Task: estimate the ML-r2SCAN+rVV10 result for Ga4Bi4PbC3O20 in P2_1/c, No. 14.
Answer: hole effective mass 3.8 m₀

Q: What does ML-r2SCAN+rVV10 give for Ca9Al6Re2P17 in C2/c?
A: The hole effective mass is 1.99 m₀.

Task: estimate the ML-r2SCAN+U+rVV10 result for LiAgSeI4 in I-4, No. 82.
Answer: hole effective mass 2.08 m₀

Q: What does ML-r2SCAN+rVV10 give for K6SnAs2P9 in P-1, No. 2?
A: The hole effective mass is 2.87 m₀.

Q: What does ML-r2SCAN+rVV10 give for SrIn4O7 in Pmmn, No. 59?
A: The hole effective mass is 2.82 m₀.

Q: What does ML-r2SCAN+rVV10 give for S8H20Br4N2O2Pb in C2/c, No. 15?
A: The hole effective mass is 3.10 m₀.

Q: What does ML-r2SCAN meta-GGA give for InGe2NbO8 in I-4m2, No. 119?
A: The hole effective mass is 2.80 m₀.

Q: What does ML-r2SCAN+rVV10 give for C13H10BrI2Se in C2/c, No. 15?
A: The hole effective mass is 4.0 m₀.

Q: What does ML-r2SCAN meta-GGA give for Cs2BaCu(NO2)6 in Fmmm, No. 69?
A: The hole effective mass is 3.7 m₀.

Q: What does ML-r2SCAN meta-GGA give for Ca2B2O5 in P21/c?
A: The hole effective mass is 5.2 m₀.

Q: What does ML-r2SCAN+rVV10, without spin-orbit coupling, averaged at 300 K, over all directions give for BiWSbSe6 in C2, No. 5?
A: The ⟨m_h*⟩ is 0.86 m₀.

Q: What does ML-r2SCAN meta-GGA give for KGaPH in P3m1, No. 156?
A: The hole effective mass is 0.67 m₀.